Values estimated by a neural network.

Pt (platinum), isolated Mn solute atom
functional: ML-DFT-r2SCAN
impurity solution energy relative to its pure element: -2.15 eV

Bi (bismuth) (No. 141), isolated Cu solute atom
functional: ML-DFT-r2SCAN
impurity solution energy relative to its pure element: 0.98 eV

α-chromium, isolated Zr solute atom
functional: ML-DFT-r2SCAN
impurity solution energy relative to its pure element: 1.79 eV

body-centered cubic vanadium, isolated La solute atom
functional: ML-DFT-r2SCAN
impurity solution energy relative to its pure element: 3.38 eV

Ir (iridium) (No. 194), isolated Zn solute atom
functional: ML-DFT-r2SCAN
impurity solution energy relative to its pure element: -0.15 eV

Sr (P63/mmc), dilute Ru solute
functional: ML-r2SCAN+rVV10
impurity solution energy relative to its pure element: 1.30 eV

beta-tungsten, isolated Ce solute atom
functional: ML-DFT-r2SCAN
impurity solution energy relative to its pure element: 3.72 eV